Surrogate-model predictions for real and hypothetical materials (not first-principles results)

When a film of Cd(0001) on Zr-terminated CaZrO<sub>3</sub>(010) is calculated with ML-r²SCAN+rVV10 with HSE06 band edges, the barrier height Φ<sub>Bn</sub> is 2.02 eV.
When Zn<sub>2</sub>AlRhO<sub>6</sub> (Fm-3m, no. 225) is calculated with ML-HSE06, the predicted VBM–CBM gap is 0.24 eV.